Estimates for ideal, clean interfaces

Pnma TlAgTe(100) on P63/mmc LiO(10-10)
functional: surrogate r²SCAN+rVV10
work of separation (WoS): 0.49 J m⁻²